# A fitted model's guesses for possibly hypothetical materials

According to ML-r2SCAN+rVV10, Sc₄SeS₅ (C2/m, no. 12) has a phonon free energy at 600 K of -116 meV per atom.
According to ML-DFT (r2SCAN), SnRu₇S₁₆ (Immm, no. 71) has a phonon free energy at 600 K of -77 meV per atom.